According to ML-DFT-HSE06, the Pt(VO)2(PO4)2(011) surface (space group P2_1/c) (from the bulk band edges) has an ionization energy of 7.81 eV. At the ML-DFT-HSE06 level, the LiCo2P3O10(012) surface (space group P2_1/m) (from the bulk band edges) shows an ionization energy of 8.32 eV.